# Neural-network predictions (not simulated directly)

formula, method, remark, n-type SBH [eV]
titanium nitride (100) contact to 1L tungsten diselenide, ML-r2SCAN+rVV10 with HSE06 band edges, this method failed a lab check, 0.20
titanium carbide (100) contact to 1L WSi₂N₄, ML-r2SCAN+rVV10 with HSE06 band edges, this method failed a lab check, 1.39
ruthenium aluminide (110) contact to 1L molybdenum ditelluride, ML-r2SCAN+rVV10 with HSE06 band edges, this method failed a lab check, 0.68
hafnium nitride (100) contact to 1L h-BN, ML-r2SCAN+rVV10 with HSE06 band edges, this method failed a lab check, 0.75
zinc(0001) contact to 1L WSSe (S side down), ML-r2SCAN+rVV10 with HSE06 band edges, this method failed a lab check, 0.37
tantalum(111) contact to 1L tin monosulfide, ML-r2SCAN+rVV10 with HSE06 band edges, this method failed a lab check, 0.95
molybdenum disilicide (110) contact to 1L arsenene, ML-r2SCAN+rVV10 with HSE06 band edges, this method failed a lab check, 0.70
monolayer α-In2Se3 (octahedral In down) on Y(10-10), ML-r2SCAN+rVV10 with HSE06 band edges, this method failed a lab check, 0.03
graphite contact to 1L germanium selenide, ML-r2SCAN+rVV10 with HSE06 band edges, this method failed a lab check, 1.40
vanadium ditelluride contact to 1L bismuth oxychloride, ML-r2SCAN+rVV10 with HSE06 band edges, this method failed a lab check, 0.18
lead(111) contact to 1L molybdenum diselenide, ML-r2SCAN+rVV10 with HSE06 band edges, this method failed a lab check, 0.48
bismuth(0001) contact to 1L molybdenum ditelluride, ML-r2SCAN+rVV10 with HSE06 band edges, this method failed a lab check, 0.30